Machine-learning estimates, not calculations

Compound & Space group & System & Method & Remark & Result \\
\hline
cuprite Cu2O & - & F_i interstitial beside K in place of one Cu atom & estimated HSE06 & shallow levels aren't counted & ε(0/-1) referenced to the valence band edge 0.28 eV \\
4H-SiC & - & Cl substituting for C and substitutional Zr on the C site side by side & estimated HSE06 & shallow levels aren't counted & location of ε(+4/+3) above the valence band edge 0.24 eV \\
hexagonal GaN & - & Ta on the Ga site beside substitutional C on the N sublattice & ML-predicted HSE06 & shallow levels aren't counted & location of ε(+1/0) above the valence band edge 3.15 eV \\
zinc-blende SiGe & F-43m & As_Ge substitutional defect directly beside a single Ba atom replacing Ge, an ordered alloy & ML-predicted HSE06 & shallow levels aren't counted & transition level above valence band (0/-1) 0.68 eV \\
anatase (TiO2) & - & vacancy on the oxygen site paired with a chromium interstitial & ML-HSE06 & shallow levels aren't counted & location of ε(+6/+5) above the valence band edge 1.46 eV \\
θ-Al2O3 & C2/m & Ta on the Al sublattice and Re occupying one Al site on neighbouring sites & estimated HSE06 & shallow levels aren't counted & thermodynamic +3/+2 level above the valence band 2.78 eV \\
alpha-quartz SiO2 & P3221 & extra Li atom between lattice sites immediately neighbouring F at a site normally held by O & ML-estimated HSE06 & shallow levels aren't counted & thermodynamic charge transition level (+2/0) from the valence band 3.75 eV \\
zinc-blende ZnTe & - & 1NN complex of one Si atom in place of a host Zn atom with substitutional Sr on the Zn site & estimated HSE06 & shallow levels aren't counted & +2/0 charge-state transition energy above the VBM 1.23 eV \\
Hf0.5Zr0.5O2 in hafnia's polar orthorhombic form, with Hf and Zr in alternate (001) planes & - & Mg in place of one Zr atom next to a Zn atom occupying a Hf site & ML-predicted HSE06 & shallow levels aren't counted & E(-2/-4) − E_VBM 1.78 eV \\
sinoite (Si2N2O) & - & N_O substitution next to Sc replacing a Si atom & surrogate HSE06 & shallow levels aren't counted & +2/+1 ionization level above the VBM 0.73 eV \\
monoclinic ZrO2 & - & In_Zr-Sn_Zr pair & ML-HSE06 & shallow levels aren't counted & (+1/0) level measured from the valence band maximum 0.45 eV \\
ferroelectric orthorhombic HfO2 & - & first-neighbour pair formed by substitutional Li on the Hf site and one Ni atom in an interstitial position & ML-estimated HSE06 & shallow levels aren't counted & thermodynamic charge transition level (+1/0) from the valence band 1.82 eV \\